formula	method	remark	result
ScAl3N4(010) [wurtzite (11-20)]/hexagonal MoTe2(0001) interface	ML-r2SCAN+rVV10 with HSE06 band edges	-	electron barrier from MoTe2 into ScAl3N4 2.9 eV
RbF(100)/Ag2SO4(001) interface	ML-r2SCAN+rVV10 with HSE06 band edges	-	electron barrier from Ag2SO4 into RbF 2.5 eV
RbNdS2(10-14)/WSe2(0001) interface	ML-r2SCAN+rVV10 with HSE06 band edges	4f levels left out	electron barrier from WSe2 into RbNdS2 1.4 eV
V2O5(001)/Ca2SiO4(010) interface	ML-r2SCAN+rVV10 with HSE06 band edges	-	electron barrier from Ca2SiO4 into V2O5 -4.7 eV